# Values estimated by a neural network for possibly hypothetical materials

Calculations on interstitial silicon diffusion in ScSi (Cmcm, #63) (path: the easiest) with ML-r2SCAN on a learned potential's paths yield a migration barrier of 0.81 eV.
Calculations on interstitial cadmium diffusion in CdTe (F-43m, #216) (ion charge: 2, path: the easiest) with ML-HSE06 on a learned potential's paths yield a migration barrier of 0.49 eV.
With ML-HSE06 on a learned potential's paths, we obtain for interstitial oxygen diffusion in MoCuTeO₆ (P-42₁m, #113) (ion charge: -2, path: the easiest) a migration barrier of 0.89 eV.
With ML-r2SCAN on a learned potential's paths, we obtain for migration of the silicon vacancy in Al₂La₃Si₂ (C2/m, #12) (path: the easiest) a migration barrier of 1.50 eV.
Calculations on interstitial gallium diffusion in Ga₃YN₄ (P-43m, #215) (ion charge: 3, path: the easiest) with ML-HSE06 on a learned potential's paths yield a migration barrier of 0.95 eV.
Calculations on migration of the fluorine vacancy in Pd₂RbF₅ (Imma, #74) (ion charge: 2, path: the easiest) with ML-HSE06 on a learned potential's paths yield a migration barrier of 0.49 eV.
Calculations on As migration by the interstitial mechanism in GaAs (F-43m) (path: the easiest) with ML-r2SCAN+rVV10 on a learned potential's paths yield a migration barrier of 0.44 eV.
Calculations on migration of the oxygen vacancy in SbON (P2₁/c, #14) (ion charge: -2, path: the easiest) with ML-HSE06 on a learned potential's paths yield a migration barrier of 0.76 eV.
With ML-HSE06 on a learned potential's paths, we obtain for migration of the oxygen vacancy in CuY₂O₄ (I4/mmm, #139) (ion charge: -2, path: the easiest) a migration barrier of 0.71 eV.
With ML-r2SCAN on a learned potential's paths, we obtain for migration of the cobalt vacancy in FeCoBa₄N₄ (P1, #1) (ion charge: 3, path: the easiest) a migration barrier of 1.79 eV.
With ML-r2SCAN on a learned potential's paths, we obtain for migration of the oxygen vacancy in CrSrO₃ (Pm-3m, #221) (path: the easiest) a migration barrier of 0.62 eV.
With ML-r2SCAN on a learned potential's paths, we obtain for migration of the platinum vacancy in SiPt₃ (Pn-3m, #224) (path: the easiest) a migration barrier of 1.31 eV.